# Machine-learning estimates (not calculations)

| crystal | symmetry | theory | remark | result |
|---|---|---|---|---|
| GaAs/CdS0.9375Te0.0625 heterostructure (substrate: InP(001)) | - | ML-HSE06 + spin-orbit coupling | this method failed a lab check | barrier height for electrons going from GaAs to CdS0.9375Te0.0625 -0.18 eV |
| arsenic tritelluride (210) surface | #62 | ML-r2SCAN+D4 | - | VBM depth below vacuum 4.96 eV |